Provenance: each value below was estimated by a machine-learned model emulating the named method, and none was calculated or measured. Some random noise has been added.

Estimated HSE06 | Ru on the Si sublattice adjacent to Na at a site normally held by Si in Si2N2O (Cmc21) | pair binding energy (energy of the isolated neutral defects minus that of the neutral pair) | 3.34 eV
Q: What is the estimated HSE06 pair binding strength (energy by which the neutral pair lies below its separate neutral constituents) for the As_Hf substitutional defect paired with a single B atom replacing Hf at nearest-neighbour distance in HfO2 (Pca21)? A: about 4.2 eV.
For a complex of substitutional W on the Sn site and an interstitial Mo atom at nearest-neighbour separation in litharge-type SnO (remark: all defects neutral), the estimated HSE06 pair binding energy is 2.06 eV.
In the case of the Zr_i defect adjacent to a single N vacancy in Si2N2O (remark: all defects neutral), the binding energy from estimated HSE06 is 4.10 eV.
When one Co atom in an interstitial position with Cr occupying one Sc site as its nearest neighbour in bixbyite Sc2O3 is treated with estimated HSE06, the binding energy (drop in energy from two distant neutral defects to one neutral pair) is about 2.0 eV.
Based on estimated HSE06, the neutral-pair binding energy for C containing O at a site normally held by C and In on the C sublattice as nearest neighbours is estimated at 6.0 eV.
Evaluating the defect binding energy (pair and separate parts all uncharged, positive means bound) for interstitial Hf with one As atom in place of a host W atom as its nearest neighbour in bulk 2H-WS2 with estimated HSE06 gives 2.22 eV.
In the estimated HSE06 description of the 1NN complex of one O atom in an interstitial position with La at a site normally held by Zr in ZrSiO4 (I41/amd), the binding energy (cost of moving the two defects far apart, all species neutral) is about 0.8 eV.
For the pairwise binding energy for zinc-blende ZnSe with Bi occupying one Zn site sitting right next to Al occupying one Zn site (remark: all defects neutral), the estimated HSE06 value is 1.1 eV.
The defect binding energy (pair and separate parts all uncharged, positive means bound) that estimated HSE06 assigns to Ca at a site normally held by Zr next to an extra Ti atom between lattice sites in HfZrO4 (Pc) is 6.65 eV.
The association energy (energy released on pairing, with all species neutral) for Sc at a site normally held by B and the Li_B substitutional defect side by side in BAs, according to estimated HSE06, is 1.3 eV.
For an adsorbed Ti atom immediately neighbouring the Mn_Te substitutional defect in monolayer MoTe2, the binding energy (energy released when two neutral defects form a neutral pair) at the estimated HSE06 level of theory is 1.1 eV.
The estimated HSE06 result for the binding energy (neutral pair relative to its separate neutral parts, positive if bound) of one Hf atom in place of a host Si atom and an empty C lattice site side by side in 3C-SiC is 2.04 eV.
The estimated HSE06 data give the pairing energy (isolated neutral defects minus neutral pair, positive if bound) for one Zr atom in an interstitial position captured by the As monovacancy in InGaAs2 as about 1.94 eV.
Modelling a single Sb atom replacing As directly beside a single Na interstitial in BAs (F-43m) with estimated HSE06, one finds that the pair stabilization energy (energy saved by combining two neutral defects into a neutral complex) is 0.08 eV.
At the estimated HSE06 level, the binding energy (cost of moving the two defects far apart, all species neutral) for Ga occupying one Ti site directly beside the V_O defect in TiO2 (P42/mnm) is about 2.8 eV.
